Q: What does ML-r²SCAN+rVV10 on a learned potential's paths give for Ag vacancy (V_Ag) diffusion in Ag2PbSe2 [P-3m1, no. 164] (ion charge: 1, path: the easiest)?
A: The activation barrier for hopping is 0.21 eV.

Q: What does ML-r2SCAN meta-GGA give for BaCaGdNbO6 [P1, no. 1]?
A: The ΔHf is -3.33 eV atom⁻¹.

Q: What does ML-HSEsol give for MgGa4Te7 [C2]?
A: The high-frequency dielectric constant ε∞ is 8.1.

Q: What does an ML model of a dielectric-dependent hybrid + spin-orbit coupling give for the Ba0.5Sr0.5Zr0.5Sn0.5O3/Ba0.5Pb0.5Zr0.5Hf0.5O3 interface, (001) orientation, at the in-plane lattice constant of Ba0.5Pb0.5Zr0.5Hf0.5O3 (remark: this method failed a lab check)?
A: The CBO (second layer − the first layer) is -1.09 eV.

Q: What does ML-r²SCAN+rVV10 with HSE06 band edges give for CaBr2(010) with a LaOS(111) overlayer?
A: The VBO (film − the substrate) is 2.63 eV.

Task: estimate the ML-r2SCAN meta-GGA result for the ScNbGaC(10-11) surface [P-6m2, no. 187].
Answer: surface energy 1.90 J/m^2

Q: What does ML-r2SCAN meta-GGA give for 81.8K2O·18.2ZrO2 glass (remark: a learned potential made the glass)?
A: The εs is 10.8.

Task: estimate the ML-r²SCAN+rVV10 result for Li2CdSnBr6 [R3, no. 146].
Answer: effective mass of a hole (m*h) 1.87 m_0

Q: What does ML-r²SCAN+rVV10 give for Sr2HgBi2 [P-6m2]?
A: The ΔHf is -0.81 eV atom⁻¹.

Q: What does ML-r²SCAN+rVV10 give for a neutral Te vacancy in RbGdMnTe3 [Cmcm, no. 63] (Te-rich)?
A: The defect formation energy is 3.47 eV.

Task: estimate the ML-r2SCAN meta-GGA result for BaSi3Ge2N2O8 [P21/c].
Answer: effective mass of a hole (m*h) 8.8 m_0

Q: What does ML-HSE06 hybrid DFT give for Mn3Al4Ge2 [C2, no. 5]?
A: The estimated band gap is 0.00 eV.

Q: What does ML-r²SCAN+rVV10 give for the BaSr2CaSe4(001) surface [P4/mmm, no. 123] (from the bulk band edges)?
A: The E_vac − E_VBM is 4.37 eV.

Task: estimate the ML-HSE06 hybrid DFT result for C8H14MnN4O6 [P21, no. 4].
Answer: estimated band gap 4.50 eV

Q: What does ML-r²SCAN+rVV10 with HSE06 band edges give for a Zn(0001) coating on BaO(110) (rock salt type)?
A: The ΦBn is 0.63 eV.

Task: estimate the ML-r2SCAN meta-GGA result for AlSi2Ge [I-42d, no. 122].
Answer: ΔHf 0.12 eV atom⁻¹

Task: estimate the ML-r²SCAN+U result for KBaAl2V2P4O20 [Fdd2, no. 43] (temperature: 300 K).
Answer: lattice thermal conductivity κ_pure of isotopically pure material 1.20 W/(m·K)

Q: What does ML-r²SCAN with hybrid band edges give for amorphous Sc0.7Tm0.3O1.29N0.14 in contact with GaN (remark: a learned potential made the glass; this method failed a lab check; 4f levels left out)?
A: The conduction-edge offset (insulator relative to the semiconductor) is 1.49 eV.

Q: What does ML-r2SCAN meta-GGA give for the hexagonal CaAl2O4(0001) surface?
A: The surface energy is 1.53 J/m^2.

Task: estimate the ML-RPBE result for the (001) surface of Ca2Au7Ga [P-4m2].
Answer: O adsorption energy (RPBE) 0.64 eV

Task: estimate the ML-r2SCAN meta-GGA result for largely disordered TiSr on amorphous ZrO2 (remark: a learned potential made the glass).
Answer: unrelaxed work of adhesion 4.03 J/m^2

Task: estimate the ML-r²SCAN, quasi-harmonic to first order result for Tb2Ta14MoW7C16 [P31m, no. 157].
Answer: αV/3 at 300 K (r2SCAN) 5.1 ppm/K

Task: estimate the ML-r²SCAN, without spin-orbit coupling, over all directions result for MgCuNi6O8 [I41md, no. 109].
Answer: average electron effective mass 2.9 m_0

Task: estimate the ML-r²SCAN+rVV10 result for Hf4VC2 [Cmcm, no. 63].
Answer: estimated band gap 0.00 eV